* LaHf8Sc4Al3Ge8 [C2]: ML-r²SCAN rms Fermi velocity 2.7 ×10⁵ m/s
* SrC15 [P-1]: ML-r2SCAN+rVV10 rms Fermi velocity 5.6 ×10⁵ m/s